Estimates, from a fitted model

Columns: ML-estimated E_g [eV]; ML-estimated Debye characteristic temperature [K]; ML-estimated highest Γ-point phonon frequency [cm^-1]
Ba<sub>2</sub>SnTe<sub>4</sub> = 1.0 138 190
Y<sub>1.8</sub>Fe<sub>0.2</sub>O<sub>3</sub> = 3.6 498 660
AgBr<sub>6</sub>Cu<sub>2</sub>In = 2.0 136 220
Cu<sub>2.06</sub>Mn<sub>0.612</sub>Zn<sub>0.408</sub>Ge<sub>0.57</sub>Si<sub>0.41</sub>Se<sub>4</sub> = 1.5 245 390
B<sub>7</sub>Li<sub>4</sub>Rb<sub>3</sub>S<sub>14</sub> = 3.6 233 950
Ba2LaAlS5 = 3.6 268 470
AlLa<sub>3</sub>MnS<sub>7</sub> = 2.4 284 450
As<sub>2</sub>Ba<sub>8</sub>Rb<sub>2</sub>S<sub>9</sub>Se<sub>5</sub> = 2.2 196 390